Estimated by a model fitted to DFT

BaSe3 (100)/hexagonal CdSe (10-10) by ML-r2SCAN+rVV10 => work of separation 0.74 J m⁻²
P4132 Nb3Al2C(110) on R-3m KYS2(0001) by ML-r2SCAN+rVV10 (remark: this method failed a lab check: work of separation) => work of separation 0.67 J m⁻²
Fm-3m PbTe(111) on I-42d CuBSe2(103) by ML-r2SCAN+rVV10 => work of separation 0.59 J m⁻²
TiW (111) [bcc (111)]/Ca2PI (0001) by ML-r2SCAN+rVV10 (remark: this method failed a lab check: work of separation) => work of separation 0.61 J m⁻²
LaMg (100)/ZnGa2Te4 (100) by ML-r2SCAN+rVV10 (remark: this method failed a lab check: work of separation) => work of separation 1.97 J m⁻²
Al (110)/Si (111) by ML-r2SCAN+rVV10 (remark: this method failed a lab check: work of separation) => work of separation 2.15 J m⁻²
Mg (0001)/ScVO4 (101) by ML-r2SCAN+rVV10 (remark: this method failed a lab check: work of separation) => work of separation 1.1 J m⁻²
P-31m Li2ZrF6(10-10) on P-3m1 HfS2(0001) by ML-r2SCAN+rVV10 => work of separation 0.22 J m⁻²
Ba3MgNb2O9 (11-20)/Pb3O4 (100) by ML-r2SCAN+rVV10 => work of separation 1.51 J m⁻²
NdOCl (001)/GaP (111)A by ML-r2SCAN+rVV10 => work of separation 0.31 J m⁻²
TbTe (100)/NbGa3 (001) by ML-r2SCAN+rVV10 => work of separation 1.54 J m⁻²
PrMg2 (111)/HfSi (110) by ML-r2SCAN+rVV10 => work of separation 2.26 J m⁻²
Cs2PbCl6 (100)/KLaO2 (10-14) by ML-r2SCAN+rVV10 => work of separation 0.36 J m⁻²
AgCu2PS4 (010)/Bi2Te2S (0001) by ML-r2SCAN+rVV10 => work of separation 0.31 J m⁻²
LaBi (100)/ZrTe2 (0001) by ML-r2SCAN+rVV10 => work of separation 0.61 J m⁻²
RhTe (10-11)/Hf3Te2 (001) by ML-r2SCAN+rVV10 => work of separation 0.72 J m⁻²
CuSe2 (101)/HoTe (100) by ML-r2SCAN+rVV10 => work of separation 1.39 J m⁻²
Sr (111) deposited on PtCoO2 (01−12) by ML-r2SCAN+rVV10 (remark: this method has passed no lab check, and failed one on pairs that react) => work of separation 2.35 J m⁻²
Sc5Si3 (10-10)/Yb (100) by ML-r2SCAN+rVV10 => work of separation 2.06 J m⁻²
Sc3InN (110)/LaMg3 (111) by ML-r2SCAN+rVV10 => work of separation 2.1 J m⁻²
LuRh2 (111)/SrPd5 (0001) by ML-r2SCAN+rVV10 => work of separation 4.68 J m⁻²
Al (100)/ScPt (111) by ML-r2SCAN+rVV10 => work of separation 3.04 J m⁻²
MgSb2O6 (001)/SnO2 (100) by ML-r2SCAN+rVV10 => work of separation 1.4 J m⁻²
R-3m Th3N4(0001) on Fddd BaAu2P4(011) by ML-r2SCAN+rVV10 => work of separation 1.27 J m⁻²
CuTe (001)/Na (100) by ML-r2SCAN+rVV10 => work of separation 1 J m⁻²
Pt2Si (101)/HoN (100) by ML-r2SCAN+rVV10 (remark: this method failed a lab check: work of separation) => work of separation 1.83 J m⁻²
Fd-3m LaRh2(100) on Cmcm HfGe2(001) by ML-r2SCAN+rVV10 => work of separation 3.14 J m⁻²
hexagonal La (0001)/NiSi2 (111) by ML-r2SCAN+rVV10 => work of separation 3.26 J m⁻²
MoN (10-11)/PtGe (001) by ML-r2SCAN+rVV10 => work of separation 2.64 J m⁻²
P63/mmc MnSb(10-10) on I-42d CuInS2(101) by ML-r2SCAN+rVV10 (remark: this method failed a lab check: work of separation) => work of separation 1.01 J m⁻²
tetragonal BaTiO3 (100)/Sr3Ti2O7 (001) by ML-r2SCAN+rVV10 => work of separation 2.91 J m⁻²
Nb3Si2 (100)/YbIn (110) by ML-r2SCAN+rVV10 => work of separation 2.49 J m⁻²